Wherever a method is named below, the value is a machine-learned estimate of what it would give, not a calculation or measurement. Some random noise has been added.

Next is an interstitial Ru atom at the interface that Ge(110) forms with Ir2Si (Co2Si type) (remark: an idealized interface), where ML-predicted r2SCAN puts the segregation energy per dopant atom at -3.1 eV.
ML-predicted r2SCAN predicts the segregation energy (energy change on moving the dopant from inside the semiconductor to its most stable interface site) for an interface between ZrGa and Si(110) containing substitutional Sb (remark: an idealized interface) to be about -1.31 eV.
For the best-site segregation energy of interstitial Mo at the TiCu (relaxed from COD 1524654)/Ge(001) interface (remark: an idealized interface), ML-predicted r2SCAN yields -3.3 eV.
Density functional theory with ML-predicted r2SCAN puts the bulk-to-interface segregation energy for an interface between Mo and Si(111) containing one Se atom in place of a host Si atom (remark: an idealized interface) at -1.9 eV.
In the case of an interstitial Al atom at the interface of Mo on SiGe(110) (remark: an idealized interface), the interface segregation energy (lowest-energy interface site minus semiconductor bulk site) from ML-predicted r2SCAN is -3.04 eV.
Checked the ML-predicted r2SCAN segregation energy (energy change on moving the dopant from inside the semiconductor to its most stable interface site) for the Zn_i defect at the boundary between Ge(001) and a film of NiSi (remark: an idealized interface) and got -1.4 eV.
The ML-predicted r2SCAN value of the dopant segregation energy for an extra Ag atom between lattice sites sitting between the Sc3Si5 film and the SiGe(110) surface (remark: an idealized interface) is -2.3 eV.
Within the ML-predicted r2SCAN approximation, the segregation energy (minimum dopant energy over interface sites minus its energy within the semiconductor) for a substitutional Ge atom at the buried interface of ZrSi2-covered Si(110) (remark: an idealized interface) takes the value -0.2 eV.
With the ML-predicted r2SCAN functional, the best-site segregation energy (interface minus semiconductor interior) for the Al_Si substitutional defect at the interface of Si(110) with an overlayer of PtTe2 (remark: an idealized interface) works out to -1.89 eV.
Entry for a single Se atom replacing Si at the buried interface of Zr3Ga2-covered Si(001) (remark: an idealized interface): ML-predicted r2SCAN interface segregation energy (referenced to the dopant inside the semiconductor, negative if the best interface site attracts it) = -2.5 eV.
The predicted best-site segregation energy for one Pd atom in an interstitial position at the interface between Ca and Si(001) (remark: an idealized interface), using ML-predicted r2SCAN, is about -2.3 eV.
Here the segregation energy (energy change on moving the dopant from inside the semiconductor to its most stable interface site) for an interface between ZrGe2 and Ge(111) containing one Nb atom in an interstitial position (remark: an idealized interface) is given by ML-predicted r2SCAN as about -2.78 eV.
When Ga substituting for Ge at the interface between Hf5Ge3 and Ge(111) (remark: an idealized interface) is treated with ML-predicted r2SCAN, the interface segregation energy (lowest-energy interface site minus semiconductor bulk site) is -0.5 eV.
